Predictions of a model fitted to DFT for possibly hypothetical materials (not calculations):

When AcAlTeO6 (P312) is calculated with ML-DFT-r2SCAN, the hole mass is 4 m_e. When Sc2CuSn2As3S7 (P-1) is calculated with ML-r2SCAN+rVV10, the hole mass is 0.7 m_e. We ran ML-DFT-r2SCAN on ZnSi2O5 (Cccm) and found that its hole mass is 4 m_e. We ran ML-r2SCAN+rVV10 on C8H9N3S (P21) and found that its hole mass is 7 m_e. When Ag2Ti4O9 (P-3c1) is calculated with ML-DFT-r2SCAN, the hole mass is 4 m_e. We ran ML-DFT-r2SCAN on La3InSiTe7 (P63) and found that its hole mass is 0.8 m_e. We ran ML-r2SCAN+rVV10 on CaIBr (calcium bromide iodide) (P21/m) and found that its hole mass is 1.2 m_e. We ran ML-r2SCAN+rVV10 on Rb2LaCeIn8I16 (I-4) and found that its hole mass is 3.1 m_e. When Mg2CdO2(SeO4) (P-1) is calculated with ML-DFT-r2SCAN, the hole mass is 5 m_e. When Er2ZnS4 (Fd-3m) is calculated with ML-DFT-r2SCAN, the hole mass is 0.9 m_e. We ran ML-r2SCAN+rVV10 on Ba2MgBiSb (Cmc21) and found that its hole mass is 0.5 m_e. We ran ML-DFT-r2SCAN on CsGd(NF2)4 (I41/a) and found that its hole mass is 26 m_e. When AlZn2BiO6 (C2/m) is calculated with ML-DFT-r2SCAN, the hole mass is 2.5 m_e. We ran ML-r2SCAN+rVV10 on Ga10P6Se3S3 (Pmm2) and found that its hole mass is 0.8 m_e. We ran ML-r2SCAN+rVV10 on CsKPdBr4 (Pmmm) and found that its hole mass is 4 m_e. We ran ML-r2SCAN+rVV10 on VC10O6N3H8 (P-1) and found that its hole mass is 8 m_e. We ran ML-DFT-r2SCAN on SrInTe2F (P4/nmm) and found that its hole mass is 0.7 m_e. We ran ML-r2SCAN+U on GaFe3Cl5F7 (Cm) and found that its hole mass is 4 m_e. When SrPd(AsO4)2 (P-3) is calculated with ML-DFT-r2SCAN, the hole mass is 4 m_e. When Sc2Hf2O5Te2 (I4/mmm) is calculated with ML-r2SCAN+rVV10, the hole mass is 0.5 m_e. We ran ML-DFT-r2SCAN on AgRaV3O9 (P-1) and found that its hole mass is 9 m_e. When CdBi2O4 (C2/c) is calculated with ML-DFT-r2SCAN, the hole mass is 3 m_e. When Na2FeO2 (C2/c) is calculated with ML-r2SCAN+U, the hole mass is 11 m_e. When KLiPo (P4/nmm) is calculated with ML-r2SCAN+rVV10, the hole mass is 1.0 m_e. When C3AlH9 (Cc) is calculated with ML-DFT-r2SCAN, the hole mass is 7 m_e. When trirutile-type LiNbMoO6 is calculated with ML-DFT-r2SCAN, the hole mass is 2.7 m_e. We ran ML-r2SCAN+rVV10 on Na2UTaSn2O10 (Pm) and found that its hole mass is 24 m_e. When Rb2KSbSe4 (I-42m) is calculated with ML-r2SCAN+rVV10, the hole mass is 1.9 m_e. We ran ML-r2SCAN+rVV10 on C15H16V2O5 (P21) and found that its hole mass is 16 m_e. When Cu2MgHfO4 (P2/m) is calculated with ML-DFT-r2SCAN, the hole mass is 2.5 m_e. When C18H20Br2N4O6 (P-1) is calculated with ML-r2SCAN+rVV10, the hole mass is 9 m_e. We ran ML-DFT-r2SCAN on CsAlMo2O8 (P-3m1) and found that its hole mass is 3.0 m_e.